monoclinic MoY₂O₆, at 300 K
functional: ML-DFT-r2SCAN
isotopically pure lattice thermal conductivity: 2.87 W/(m K)

LaY₅N₆ in #12, single La ↔ Y site swap, charge: 0
functional: ML-DFT-r2SCAN
energy to exchange two nearby atoms: 0.09 eV

Ga₂Ca₄N in #141
functional: ML-DFT-r2SCAN
bulk modulus: 50.5 GPa

Ca₅PN₅ in #57
functional: ML-r2SCANh
electronic permittivity: 4.84

PbHf0.75Ge0.25O3/NaSbO3 on SrZr0.25Ti0.75O3(001)
functional: an ML model of a dielectric-dependent hybrid+SOC
remark: this method failed a lab check
electron barrier from the first layer into the second: -1.69 eV

crystalline Ba3Al on amorphous Al2O3
functional: ML-DFT-r2SCAN
remark: a learned potential made the glass
unrelaxed work of separation: 2.51 J/m²

Zn₃O₉S₂ in #11, B_O
functional: ML-r2SCAN with HSE06 band edges
remark: further charges may be stable
transition level above valence band (+1/0): 2.93 eV

IrSeCl in #156
functional: ML-r2SCAN+rVV10
energy of formation: -0.57 eV/atom